Estimates for ideal, clean interfaces

{"compound": "Pb(111) on CoO-ended PtCoO2(01−11) (delafossite structure)", "method": "ML-predicted r²SCAN+rVV10", "remark": "this method has passed no lab check, and failed one on pairs that react", "W_sep [J m⁻²]": 1.67}
{"compound": "CsCl-type YbIn(110)/rhombohedral LaCuO3(11-20)", "method": "ML-predicted r²SCAN+rVV10", "W_sep [J m⁻²]": 3.85}
{"compound": "B2 VTc(110)/orthorhombic TaNi3(010)", "method": "ML-predicted r²SCAN+rVV10", "W_sep [J m⁻²]": 5.3}
{"compound": "tetragonal W2B(101)/tetragonal Mo5Si3(101)", "method": "ML-predicted r²SCAN+rVV10", "W_sep [J m⁻²]": 4.89}
{"compound": "orthorhombic TiSi(110)/cubic FeNi3(100)", "method": "ML-predicted r²SCAN+rVV10", "W_sep [J m⁻²]": 4.41}
{"compound": "C40 TaGe2(10-11)/hexagonal LaZn5(0001)", "method": "ML-predicted r²SCAN+rVV10", "W_sep [J m⁻²]": 2.52}
{"compound": "face-centered cubic Ag(111)/tetragonal NaMgAs(001)", "method": "ML-predicted r²SCAN+rVV10", "remark": "this method failed a lab check: work of separation", "W_sep [J m⁻²]": 0.64}
{"compound": "rhombohedral RbTbS2(10-14)/cubic SrZrO3(110)", "method": "ML-predicted r²SCAN+rVV10", "W_sep [J m⁻²]": 0.89}